According to ML-r2SCAN, Au8Mn10PtRh7Si2 (space group Cc, monoclinic) has an enthalpy of formation of -0.43 eV per atom. At the ML-HSEsol level, In32PoSe32Te15 (space group Imm2, orthorhombic) shows an enthalpy of formation of -0.55 eV per atom. According to ML-r2SCAN, Bi2FeW (space group R3m, rhombohedral) has an enthalpy of formation of 0.26 eV per atom. At the ML-r²SCAN+U level, CsLaO7W2 (space group P2_1, monoclinic) shows an enthalpy of formation of -2.63 eV per atom. According to ML-r²SCAN+rVV10, BiIr2O7 (space group P4_122, tetragonal) has an enthalpy of formation of -0.88 eV per atom. According to ML-r²SCAN+rVV10, ClS2 (space group C2/m, monoclinic) has an enthalpy of formation of -0.14 eV per atom. At the ML-HSE06 level, Br3O3Ta2 (space group Amm2, orthorhombic) shows an enthalpy of formation of -2.04 eV per atom. According to ML-r²SCAN+rVV10, S6SnSr3 (space group P2_1/m, monoclinic) has an enthalpy of formation of -1.60 eV per atom.